Approximate values from a learned model for real and hypothetical materials

Calculations on amorphous silicon boron tungsten oxynitride (B/(Si+B+W) = 0.24, W/(Si+B+W) = 0.18, N/(N+O) = 0.25) with ML-r²SCAN+rVV10 (remark: a learned potential made the glass) yield a formation energy per atom (E_form) of -2.23 eV/atom.
With ML-r²SCAN+rVV10, we obtain for amorphous aluminum hafnium silicon oxynitride (Hf/(Al+Hf+Si) = 0.33, Si/(Al+Hf+Si) = 0.29, N/(N+O) = 0.58) (remark: a learned potential made the glass) a formation energy per atom (E_form) of -2.15 eV/atom.
With ML-r²SCAN+rVV10, we obtain for a-In0.38Ga0.37Zn0.14Sn0.11O1.485 (remark: a learned potential made the glass) a formation energy per atom (E_form) of -1.83 eV/atom.
With ML-r²SCAN+rVV10, we obtain for amorphous Si65K31Co4 oxide (remark: a learned potential made the glass) a formation energy per atom (E_form) of -2.81 eV/atom.
With ML-DFT-r2SCAN, we obtain for Zr0.71Co0.22Al0.07 metallic glass (remark: a learned potential made the glass) a formation energy per atom (E_form) of -0.07 eV/atom.
Calculations on amorphous Fe15Co35B24Nb26 with ML-DFT-r2SCAN (remark: a learned potential made the glass) yield a formation energy per atom (E_form) of -0.09 eV/atom.
With ML-r²SCAN+rVV10, we obtain for amorphous Si64Ca14Mg11Zr11 oxide (remark: a learned potential made the glass) a formation energy per atom (E_form) of -3.11 eV/atom.
With ML-r²SCAN+rVV10, we obtain for amorphous Mg51In49 oxide (remark: a learned potential made the glass) a formation energy per atom (E_form) of -2.25 eV/atom.
Calculations on a-Ga0.38Hf0.13Te0.24Se0.25 with ML-r²SCAN+rVV10 (remark: a learned potential made the glass) yield a formation energy per atom (E_form) of -0.55 eV/atom.
Calculations on amorphous Ta66Zr34 oxide with ML-r²SCAN+rVV10 (remark: a learned potential made the glass) yield a formation energy per atom (E_form) of -3.22 eV/atom.
With ML-r²SCAN+rVV10, we obtain for a-Hf0.43La0.33In0.24O1.715 (remark: a learned potential made the glass) a formation energy per atom (E_form) of -3.32 eV/atom.
With ML-r²SCAN+rVV10, we obtain for a-Ge0.96Zr0.04O2 (remark: a learned potential made the glass) a formation energy per atom (E_form) of -1.77 eV/atom.
With ML-r²SCAN+rVV10, we obtain for a-Al0.83Si0.13Y0.04O1.57 (remark: a learned potential made the glass) a formation energy per atom (E_form) of -3.21 eV/atom.
With ML-r²SCAN+rVV10, we obtain for a-Ta0.66H0.34 (mass density 2.263 g cm⁻³) (remark: a learned potential made the glass) a formation energy per atom (E_form) of 0.05 eV/atom.
Calculations on a-Ti0.56Al0.38Mg0.06O1.75 with ML-r²SCAN+rVV10 (remark: a learned potential made the glass) yield a formation energy per atom (E_form) of -3.26 eV/atom.
With ML-r²SCAN+rVV10, we obtain for a-Zr0.58B0.26Si0.16O1.87 (remark: a learned potential made the glass) a formation energy per atom (E_form) of -3.26 eV/atom.
With ML-r²SCAN+rVV10, we obtain for a-Sn0.66Mg0.25Ti0.09O1.75 (remark: a learned potential made the glass) a formation energy per atom (E_form) of -2.14 eV/atom.
With ML-r²SCAN+rVV10, we obtain for a-B-Si-H (35 at.% Si and 14 at.% H, balance B, mass density 2.816 g cm⁻³) (remark: a learned potential made the glass) a formation energy per atom (E_form) of 0.30 eV/atom.
With ML-r²SCAN+rVV10, we obtain for amorphous Ta50Zr43Ge7 oxide (remark: a learned potential made the glass) a formation energy per atom (E_form) of -3.20 eV/atom.
With ML-r²SCAN+rVV10, we obtain for amorphous Mo43Nb42Y15 oxide (remark: a learned potential made the glass) a formation energy per atom (E_form) of -2.73 eV/atom.
With ML-r²SCAN+rVV10, we obtain for a-Bi0.47S0.53 (remark: a learned potential made the glass) a formation energy per atom (E_form) of -0.24 eV/atom.
With ML-DFT-r2SCAN, we obtain for Ta0.63Au0.22Ca0.1Fe0.05 metallic glass (remark: a learned potential made the glass) a formation energy per atom (E_form) of 0.10 eV/atom.
Calculations on a-Ta0.78Pb0.22O2.17 with ML-r²SCAN+rVV10 (remark: a learned potential made the glass) yield a formation energy per atom (E_form) of -2.80 eV/atom.
Calculations on amorphous Sn57Sr43 oxide with ML-r²SCAN+rVV10 (remark: a learned potential made the glass) yield a formation energy per atom (E_form) of -2.28 eV/atom.
With ML-r²SCAN+rVV10, we obtain for a-Ge0.73Sn0.25Ga0.02O1.99 (remark: a learned potential made the glass) a formation energy per atom (E_form) of -1.68 eV/atom.
With ML-r²SCAN+rVV10, we obtain for a-As0.04Te0.32S0.64 (remark: a learned potential made the glass) a formation energy per atom (E_form) of 0.13 eV/atom.
With ML-r²SCAN+rVV10, we obtain for a-Ta0.49Si0.28La0.23O2.13 (remark: a learned potential made the glass) a formation energy per atom (E_form) of -3.19 eV/atom.
With ML-r²SCAN+rVV10, we obtain for a-Zr0.44Hf0.41Y0.15O1.925 (remark: a learned potential made the glass) a formation energy per atom (E_form) of -3.73 eV/atom.
With ML-r²SCAN+rVV10, we obtain for a-Si0.63Ge0.32Ca0.05O1.95 (remark: a learned potential made the glass) a formation energy per atom (E_form) of -2.58 eV/atom.
With ML-DFT-r2SCAN, we obtain for a-Al0.74Zr0.14N0.12 (remark: a learned potential made the glass) a formation energy per atom (E_form) of -0.32 eV/atom.
With ML-r²SCAN+rVV10, we obtain for a-As0.07Te0.34Se0.59 (remark: a learned potential made the glass) a formation energy per atom (E_form) of 0.09 eV/atom.
With ML-r²SCAN+rVV10, we obtain for amorphous (SnO₂)₀.₃₈(ZnO)₀.₃₃(MgO)₀.₂₉ (remark: a learned potential made the glass) a formation energy per atom (E_form) of -1.99 eV/atom.